Rough figures, taken from calculations and perturbed at random

| crystal | case | method | remark | (+/-) transition level above the valence band [eV] |
|---|---|---|---|---|
| monoclinic hafnium(IV) oxide | Ba-on-Hf substitution adjacent to Li in an interstitial position (Ba$_{Hf}$–Li$_{i}$) | approximate hybrid DFT (HSE06) | the host may rearrange around Ba_Hf–Li_i(+1) | 1.63 |